Calculated results with some random noise added

Calculations on interstitial Na diffusion in Si2N2O in Cmc21 (orthorhombic, charge +1) with approximate r2SCAN yield a migration energy (along [0 0 1]) of 0.73 eV. Calculations on Zr on Hf's site next to a vacancy of O in HfO2 in Pca21 with approximate HSE06 yield a binding energy (positive if they attract) (Zr_Hf(0) + v_O(-1) → Zr_Hf–v_O(-1)) of 0.04 eV. With approximate HSE06, we obtain for the nearest-neighbour pair of Hf substituting for Ga and Ge occupying one Ga site in monoclinic Ga2O3 a binding energy for Ge_Ga(+1) + Hf_Ga(+1) → Ge_Ga–Hf_Ga(+2) of -0.3 eV. Calculations on a single Ga interstitial with the Sc_Ga substitutional defect as its nearest neighbour in wurtzite GaN with approximate HSE06 (remark: Sc_Ga–Ga_i(+1) has rearranged away from the named sites) yield a binding energy of the +1 complex of 0.79 eV. With approximate HSE06, we obtain for a vacancy on the La site paired with a H atom at an interstitial site in hexagonal La2O3 a binding energy for E_F pinned at mid-gap of 1.58 eV. Calculations on a complex of indium at a gallium site and silicon on the gallium site in cubic GaAs with approximate HSE06 yield a binding energy for E_F pinned at the conduction band's bottom of 0.37 eV. Calculations on gallium substituting for titanium paired with magnesium replacing a titanium atom in rutile TiO2 with approximate HSE06 (remark: sensitive to the host's soft mode) yield a reaction energy gain for Ga_Ti(-1) + Mg_Ti(-2) → Ga_Ti–Mg_Ti(-3) of -0.18 eV. Calculations on F at a site normally held by O as a nearest neighbour of the C_O substitutional defect in m-ZrO2 with approximate HSE06 yield a binding energy (positive if they attract) (between neutral defects) of 2.01 eV. Calculations on one Ga atom in place of a host Al atom adjacent to the Mg-on-Al substitution in α-Al2O3 with approximate HSE06 yield an energy gain upon Ga_Al(0) + Mg_Al(+1) → Ga_Al–Mg_Al(+1) of 0.3 eV. With approximate HSE06, we obtain for the nearest-neighbour configuration of one Ti atom in place of a host Al atom and a single O atom replacing N in wurtzite AlN in P63mc a ε(+1/0) referenced to the valence band edge of 3.84 eV. With approximate HSE06, we obtain for a missing Ge atom in zinc-blende SiGe (an ordered alloy) (remark: v_Ge(+1) can rearrange into a lower defect; v_Ge(0) can rearrange into a lower defect; at or just beyond a band edge in HSE06) a +1/0 thermodynamic level below the CBM of 1.64 eV. Calculations on Mn_i [+1] in zinc-blende GaSb (unpaired electrons: 4) with approximate r2SCAN yield a migration barrier (in all three dimensions) of 0.24 eV. With approximate r2SCAN, we obtain for mobile interstitial Ag in the 0 charge state in CaF2 in Fm-3m (fluorite-type, unpaired electrons: 1) an activation energy for migration (in all three dimensions) of 0.74 eV. With approximate r2SCAN, we obtain for mobile interstitial Zn, q = +2 in HfZrO4 (ordered ferroelectric) a diffusion barrier (along [1 0 0]) of 1.62 eV. With approximate HSE06, we obtain for substitutional B on the Si site immediately neighbouring one B atom in place of a host Si atom in 4H-SiC a thermodynamic 0/-1 level above the valence band of 0.42 eV. Calculations on a complex of the Cl_O substitutional defect and a single N atom replacing O at nearest-neighbour separation in wurtzite ZnO with approximate HSE06 yield a complex binding energy for total charge 0 of 0.32 eV.